tetragonal SnFeMoO₆ (space group P4₂nm, No. 102) by ML-r²SCAN (remark: without LO-TO splitting) → ω_max(Γ) 798 cm⁻¹
orthorhombic Ra₅Nb₂O₁₀ (space group Cmc2₁, No. 36) by ML-r²SCAN → formation energy from the elements -2.96 eV per atom